| formula | space group | case | functional | remark | result |
|---|---|---|---|---|---|
| monolayer MoTe2 on TaS2 | - | - | ML-r²SCAN+rVV10 with HSE06 band edges | this method failed a lab check | barrier height ΦBn 1.4 eV |
| face-centered cubic Zn | - | dilute Sb impurity | ML-r²SCAN | - | heat of solution with respect to the pure elemental solute 1.0 eV |
| ZnSiSe3 | Cm | - | ML-r²SCAN | - | optical permittivity ε_opt 6.2 |
| film of hexagonal NbSe2(0001) on hexagonal Nb2AlC(0001), lattice match 2 | - | - | ML-r²SCAN+rVV10 | this method failed a lab check | work of separation per unit area 2.8 J/m² |
| SiGeS3(001) | #11 | - | ML-r²SCAN+rVV10 | - | ionisation energy 5.8 eV |
| Cs2Te4CuZn4Si29 | I-4 | - | ML-r²SCAN | - | modulus of rigidity (G) 44 GPa |
| Ga4Ti7O20 | C2/m | - | ML-r²SCAN | - | E_f -2.9 eV/atom |
| BOF(0001) | #166 | - | an ML model of the study of adsorption in HSE06 (starting from r²SCAN's structures) | - | adsorption energy E_ads of NH3 calculated with the HSE06 hybrid functional -0.6 eV |